crystal  method  remark  result
R-3m CuCrO2(01-12) on I-42m Cu2CdGeSe4(001)  ML-r²SCAN+rVV10 with HSE06 band edges  -  valence band offset (CuCrO2 relative to Cu2CdGeSe4) -0.88 eV
Cmc21 HfGeTe4(010) on P63/mmc WSe2(0001)  ML-r²SCAN+rVV10 with HSE06 band edges  -  valence band offset (HfGeTe4 relative to WSe2) 0.40 eV
hexagonal ZnS (10-10) [4H polytype]/rhombohedral InSe (0001) heterojunction  ML-r²SCAN+rVV10 with HSE06 band edges  -  valence band offset (ZnS relative to InSe) -0.58 eV
I-42d CdSiAs2(110) on P-31m InSiTe3(0001)  ML-r²SCAN+rVV10 with HSE06 band edges  -  valence band offset (CdSiAs2 relative to InSiTe3) 0.22 eV
orthorhombic SrGd2O4 (001)/rhombohedral Sb2Te2Se (0001) heterojunction  ML-r²SCAN+rVV10 with HSE06 band edges  4f levels left out  valence band offset (SrGd2O4 relative to Sb2Te2Se) -1.68 eV
hexagonal Na3Sb (0001)/trigonal BaMg2As2 (0001) heterojunction  ML-r²SCAN+rVV10 with HSE06 band edges  -  valence band offset (Na3Sb relative to BaMg2As2) 0.21 eV
Pm-3m SrZrO3(100) on I41/amd ScPO4(110), fit 2  ML-r²SCAN+rVV10 with HSE06 band edges  -  valence band offset (SrZrO3 relative to ScPO4) 1.55 eV
rhombohedral CuGaO2 (01-12)/monoclinic ZrS3 (001) heterojunction  ML-r²SCAN+rVV10 with HSE06 band edges  -  valence band offset (CuGaO2 relative to ZrS3) 0.87 eV
Fm-3m PbSe(100) on P-3m1 CaCd2Sb2(0001)  ML-r²SCAN+rVV10 with HSE06 band edges  -  valence band offset (PbSe relative to CaCd2Sb2) -0.67 eV
trigonal Si3N4 (10-10)/tetragonal SnO2 (101) heterojunction  ML-r²SCAN+rVV10 with HSE06 band edges  -  valence band offset (Si3N4 relative to SnO2) 1.68 eV
tetragonal InGaSb2 (100) [zincblende (110)]/trirutile ZnSb2O6 (100) heterojunction  ML-r²SCAN+rVV10 with HSE06 band edges  -  valence band offset (InGaSb2 relative to ZnSb2O6) 3.16 eV
rhombohedral LaCuO2 (01-12)/orthorhombic LiC (011) heterojunction  ML-r²SCAN+rVV10 with HSE06 band edges  -  valence band offset (LaCuO2 relative to LiC) 1.10 eV
I4/mmm Ba4Sb2O(101) on P42/mnm SnO2(110)  ML-r²SCAN+rVV10 with HSE06 band edges  -  valence band offset (Ba4Sb2O relative to SnO2) 3.38 eV
trigonal MgO2H2 (0001)/cubic Rb2S (111) heterojunction  ML-r²SCAN+rVV10 with HSE06 band edges  -  valence band offset (MgO2H2 relative to Rb2S) -2.35 eV
cubic CdS (100)/trigonal HfS2 (0001) heterojunction  ML-r²SCAN+rVV10 with HSE06 band edges  -  valence band offset (CdS relative to HfS2) 0.91 eV
cubic LaAlO3 (110)/tetragonal BaAu2O4 (100) heterojunction  ML-r²SCAN+rVV10 with HSE06 band edges  -  valence band offset (LaAlO3 relative to BaAu2O4) -0.42 eV